# Learned estimates of DFT results for materials that may not exist (not calculations)

ML-r2SCAN+rVV10 with HSE06 band edges run on film of Cu(111) on LiNbO3(11−20) (lithium niobate type) finished: electron barrier = 0.8 eV
ML-HSE06+D3 run on Li2GeTeSeS (P1) finished: energy of formation = -0.8 eV per atom
ML-HSE run on PbAg2Cl4 (C2/m) finished: predicted band gap = 3.6 eV
ML-r2SCAN+rVV10 run on tetragonal NbP(001) grown on SiC(100) (F-43m) (remark: this method failed a lab check) finished: work of separation = 5.2 J/m²
ML-r²SCAN run on amorphous SiO2/HfO2 with an oxide layer of 50% P and 50% Rb (remark: a learned potential made the glass; this method failed a lab check; the HfO2 is largely crystalline) finished: threshold shift = -1.19 V
ML-r2SCAN+rVV10 with HSE06 band edges run on cubic PrMg(100) on tetragonal SnO(001) (remark: this method failed a lab check; 4f levels left out) finished: electron barrier = -0.2 eV
ML-RPBE run on (011)-oriented MnTi7N8 surface (Imm2) finished: adsorption energy of H by RPBE = -0.2 eV
ML-r²SCAN run on amorphous 33.9Al2O3–27.4La2O3–38.7BaO (mol%) (remark: a learned potential made the glass) finished: static dielectric constant = 16
ML-HSE run on amorphous Si62Sc29Mg9 oxide (remark: a learned potential made the glass) finished: predicted gap with tail states = 5.6 eV
ML-r²SCAN run on Ta2Al4B2Mo9 (R3m) finished: shear modulus = 117 GPa
ML-HSE run on Mg3BN3 (P63/m), Gd_Mg defect (remark: further charges may be stable; 4f levels left out) finished: transition level above valence band (+1/0) = 2.8 eV
ML-HSE run on tetragonal HgAg2I4 finished: electronic permittivity = 4.9
ML-r2SCAN+rVV10 with HSE06 band edges run on tetragonal W5Si3(100) on tetragonal ZrSiO4(110) (remark: this method failed a lab check) finished: electron barrier = 1.5 eV
ML-HSE06+SOC run on In0.875Ga0.125As0.125P0.875/In0.125Ga0.875As heterojunction on GaSb(001) (remark: this method failed a lab check) finished: electron barrier from the first layer into the second = -0.3 eV
ML-r²SCAN run on ZnS(110) covered by V3Rh finished: interface energy = 1.1 J/m²
ML-r2SCAN, quasi-harmonic to first order run on AuPdSn2Fe14Al2 (P4/mmm) finished: mean linear thermal expansion at 300 K by r2SCAN = 13 10⁻⁶/K